Estimates, from a fitted model

For each compound: ML-estimated high-frequency permittivity; ML-estimated Debye temperature [K]; ML-estimated Young's modulus E [GPa]
Ga3V3Ta2P2O22: 3.5 416 104
EuSbRuO4: 6.7 308 106
Al0.64Ga0.23Fe0.0975Co0.0325N: 4.7 736 265
RbCoIr2O8: 8 300 109
Sn2Ge2Sb4Te9S: 34 177 47.2
Ce0.2Nd0.8CoO2.982: 6.2 451 209
BaSiV2S8: 5.8 247 38.7
ClN3: 2.9 184 11.1
AlFeGd2O6: 4.6 515 245
Dy2O7Re2: 5.7 435 227
Be0.72Mg0.28O: 2.9 1048 310
As3IO4: 4.6 218 36.1
Bi2DyCs3Br12: 3.8 114 16.1
cubic InAs0.38P0.62 (space group F-43m, No. 216): 10 275 80
NbMg2NaSi2O9: 3.1 599 150
CdCr2MgTe5: 10 182 49.6
Cd5Zn2S7: 5.1 244 57
Na2Cu0.8Hg0.2O2: 3.6 355 71
P2S5: 4.8 210 21.1
cubic silver monohydride (space group Fm-3m, No. 225): 7.7 231 53
indium trichloride: 3.2 166 20.0
Cl3Er3Ge2O7: 3.2 324 91
Cu5CN4: 8 285 64
ScMg4Eu2SbAs4: 10 277 86